Approximate values: calculated results with some random noise added.

Approximate DFT-r2SCAN puts the bulk-to-interface segregation energy ΔE_seg (In0.5Al0.5As bulk reference) for substitutional O on the As site at the In0.5Al0.5As/In0.5Ga0.5As(001) interface (1.44×10¹⁴ per cm²) at 0.0 eV.
Within the approximate r2SCAN+rVV10 approximation, the unrelaxed work of adhesion for monolayer HfS2/PdBi2 takes the value 0.69 J m-2.
System: P on Si's site next to a vacancy of Si in β-Si3N4 (P63/m) (remark: the host may rearrange around P_Si–v_Si(0); the host may rearrange around P_Si–v_Si(-1); P_Si–v_Si can rearrange into a lower defect); functional: approximate DFT-r2SCAN; E(1−/0) - E_VBM: 0.91 eV.
For the E(3−/0) - E_VBM of a missing zirconium atom neighboring a tantalum dopant on a zirconium site (V_{Zr}–Ta_{Zr}) in monoclinic ZrO2 (P21/c) (remark: the host may rearrange around Ta_Zr–v_Zr(0)), approximate DFT-r2SCAN yields 1.2 eV.
Entry for a zirconium dopant on a scandium site neighboring a silicon dopant on a scandium site (Zr_{Sc}–Si_{Sc}) in cubic Sc2O3: approximate PBE0 complex binding energy (Si_{Sc} (q = +1) + Zr_{Sc} (q = 0) ⇌ (Si_{Sc}-Zr_{Sc}) (q = +1), energy released on pairing) = about -0.13 eV.
What does approximate r2SCAN+rVV10 with HSE06 band edges give for the conduction band offset ΔEc (positive if lower in Si2N2O) of the orthorhombic ScAlO3(110)/orthorhombic Si2N2O(010) interface? -0.40 eV.
The table lists the approximate DFT-HSE06 E(2+/4+) - E_VBM for a missing oxygen atom neighboring a missing oxygen atom (V_{O}–V_{O}) in HfSiO4 (I41/amd) as 3.2 eV.
The approximate DFT-HSE06 result for the E(0/1+) - E_VBM of the lithium interstitial neighboring substitutional platinum (Li_{i}–Pt_{Si}) in diamond cubic Si is 0.92 eV.
Our approximate HSE06 with spin–orbit coupling estimate of the valence band offset ΔEv (positive if lower in Hg0.125Zn0.5Mg0.375Se) for CdS/Hg0.125Zn0.5Mg0.375Se (substrate: CdS(001)) is about -0.61 eV.
As for B for Si in plane 3 (site 4, with 4 Si as neighbours) at a contact of amorphous Ti0.50Si0.50 on Si, sample 14, the energy of segregation from the bulk with approximate r2SCAN (Ansatz, on VASP's structure) comes out at -0.5 eV.
When the junction between the InAs layer and the underlying (001)-oriented GaSb is treated with approximate DFT-r2SCAN, the conduction band offset ΔEc (positive if lower in GaSb) is -0.58 eV.
Note on the hydrogen interstitial neighboring the hydrogen interstitial (H_{i}–H_{i}) in ordered Hf0.5Zr0.5O2 (Pc, an ordered alloy): E_CBM - E(2−/0) with approximate DFT-HSE06 is about 1.33 eV.
The approximate DFT-HSE06 functional places the impurity energy in bulk Si0.75Ge0.25 relative to bulk silicon for Al substituting for Ge or Si at the Si0.75Ge0.25/Si(001) heterointerface (1.69×10¹⁴ per cm²) (remark: the alloy is an ordered stand-in) at -0.03 eV.
This section concerns a tellurium dopant on an arsenic site neighboring an arsenic-on-gallium antisite (Te_{As}–As_{Ga}) in ZB GaAs (remark: at or just beyond a band edge in HSE06), whose E_CBM - E(1+/2+) in approximate DFT-HSE06 is about 1.60 eV.
